These calculated values have been blurred a little, so none is exact.

Property: segregation energy at the deepest site; system: ruthenium in silver at 450 K; approximate r2SCAN value: -0.05 eV.
The approximate r2SCAN segregation energy at the deepest site for technetium in gold at 500 K is about -0.12 eV.
The segregation energy at the deepest site obtained with approximate r2SCAN for calcium in tungsten at 700 K is about -2.14 eV.
Turning to platinum in cobalt at 900 K, the approximate r2SCAN segregation energy at the deepest site amounts to -0.95 eV.
Evaluating the segregation energy at the deepest site for carbon in copper at 700 K with approximate r2SCAN gives -0.9 eV.
If approximate r2SCAN is used for bismuth in tantalum at 700 K, the resulting segregation energy at the deepest site is -0.57 eV.
Estimated segregation energy at the deepest site for Hg in Ag at 650 K (approximate r2SCAN): about 0.0 eV.
For the segregation energy at the deepest site of silicon in copper at 800 K, approximate r2SCAN yields -0.4 eV.
This section concerns Br in Ru at 500 K, whose segregation energy at the deepest site in approximate r2SCAN is about -2.41 eV.
The approximate r2SCAN segregation energy at the deepest site for titanium in rhodium at 400 K is about 0.19 eV.
Q: What is the approximate r2SCAN segregation energy at the deepest site for bromine in ruthenium at 500 K? A: -1.88 eV.
We report the approximate r2SCAN segregation energy at the deepest site for fluorine in tantalum at 750 K as about -1.3 eV.
With exchange and correlation described by approximate r2SCAN, the segregation energy at the deepest site for lithium in gold at 500 K is -0.4 eV.
System: ruthenium in tungsten at 700 K; functional: approximate r2SCAN; segregation energy at the deepest site: about -1.88 eV.
The table lists the approximate r2SCAN segregation energy at the deepest site for zinc in palladium at 900 K as 0.1 eV.
Approximate r2SCAN | K in hcp Co at 800 K | segregation energy at the deepest site | about -1.1 eV
In this work, the segregation energy at the deepest site for iodine in tantalum at 650 K at the approximate r2SCAN level is about -1.30 eV.
